amorphous Si54Sc23Ta23 oxynitride with 9% N | ML-DFT-r2SCAN (remark: a learned potential made the glass) | estimated gap with tail states: 3.41 eV